Q: What does ML-r2SCAN give for monoclinic MgTa44B90 [C2/m] (remark: without LO-TO splitting)?
A: The highest phonon wavenumber at q = 0 (without LO–TO splitting) is 882 cm^-1.